Machine-learning estimates, not calculations

Within ML-estimated r2SCAN+rVV10, P2/c ZnWO4(010) on P41212 SiO2(100) is found to have a separation work of 1.8 J/m2.
Within ML-estimated r2SCAN+rVV10, I4/m Nb4N5(001) deposited on F-43m ThNiSn(110) (remark: this method failed a lab check: work of separation) is found to have a separation work of 2.1 J/m2.
Within ML-estimated r2SCAN+rVV10, P3_121 bismuth phosphate (0001) deposited on P-3m1 lanthanum oxide (0001) is found to have a separation work of 1 J/m2.
Within ML-estimated r2SCAN+rVV10, R32 Ni3Se2(10-11) on Fm-3m Yb(110) is found to have a separation work of 2.1 J/m2.
I4/m Ti5Te4(100) deposited on I4/m Ti4O5(101) was studied in ML-estimated r2SCAN+rVV10, where its separation work equals 1.4 J/m2.
Im-3m molybdenum(110) deposited on P4_12_12 MgAs4(100) was studied in ML-estimated r2SCAN+rVV10 (remark: this method failed a lab check: work of separation), where its separation work equals 2.7 J/m2.
Within ML-estimated r2SCAN+rVV10, P4/mmm iron platinum (101) deposited on C2/m lutetium pyrosilicate (110) (remark: this method failed a lab check: work of separation) is found to have a separation work of 1 J/m2.
Within ML-estimated r2SCAN+rVV10, P2/c zinc tungstate (010) deposited on R-3m barium hexafluorotitanate (01-12) is found to have a separation work of 0.6 J/m2.
Within ML-estimated r2SCAN+rVV10, Cmcm KCuO2(110) on F-43m GaN(111)A is found to have a separation work of 1.4 J/m2.
Pm-3m scandium trialuminide (110) deposited on P4/nmm BaZrN2(001) was studied in ML-estimated r2SCAN+rVV10 (remark: this method failed a lab check: work of separation), where its separation work equals 0.8 J/m2.
Pm-3n tungsten(100) deposited on Pm-3n Mo3Ge(111) was studied in ML-estimated r2SCAN+rVV10, where its separation work equals 5.5 J/m2.
Within ML-estimated r2SCAN+rVV10, P6_3/mmc rhodium monotelluride (10-10) deposited on Pm-3m nickel monoaluminide (110) is found to have a separation work of 1.9 J/m2.
Within ML-estimated r2SCAN+rVV10, P4/mbm V3B2(110) deposited on Fm-3m yttrium monoselenide (100) is found to have a separation work of 2.6 J/m2.
R-3c neodymium aluminate (11-20) deposited on Fm-3m cadmium fluoride (110) was studied in ML-estimated r2SCAN+rVV10, where its separation work equals 1.7 J/m2.
I-4 trinickel phosphide (110) deposited on Pm-3m PrMg(110) was studied in ML-estimated r2SCAN+rVV10, where its separation work equals 2.7 J/m2.
Cmcm LaRh(001) on P6/mmm VB2(10-11) was studied in ML-estimated r2SCAN+rVV10, where its separation work equals 2.5 J/m2.
YLF(112) with a copper(111) overlayer was studied in ML-estimated r2SCAN+rVV10 (remark: this method failed a lab check: a work of adhesion's change between two substrates), where its ideal work of separation (W_sep) equals 0.4 J/m2.
Pnma dinickel germanide (101) deposited on P4_2/mnm dititanium nitride (111) was studied in ML-estimated r2SCAN+rVV10, where its separation work equals 3.7 J/m2.
Within ML-estimated r2SCAN+rVV10, Pm-3m HfIr3(100) deposited on I4/mmm neodymium oxytelluride (103) (remark: this method failed a lab check: work of separation) is found to have a separation work of 2.2 J/m2.
Within ML-estimated r2SCAN+rVV10, I4/mmm NbGa3(101) deposited on P4_2/mnm tin dioxide (101) (remark: this method failed a lab check: work of separation) is found to have a separation work of 2.2 J/m2.
P6_3/mmc Ta3AlC2(0001) deposited on Fm-3m barium telluride (100) was studied in ML-estimated r2SCAN+rVV10 (remark: this method failed a lab check: work of separation), where its separation work equals 1.3 J/m2.
Im-3m tungsten(111) deposited on Fm-3m rhodium(111) was studied in ML-estimated r2SCAN+rVV10, where its separation work equals 5.3 J/m2.
Within ML-estimated r2SCAN+rVV10, Cmcm hafnium digermanide (010) deposited on I-43d yttrium sesquicarbide (100) is found to have a separation work of 2.5 J/m2.
I-42d magnesium germanium phosphide (100) deposited on Pm-3m rubidium auride oxide (100) was studied in ML-estimated r2SCAN+rVV10, where its separation work equals 1.5 J/m2.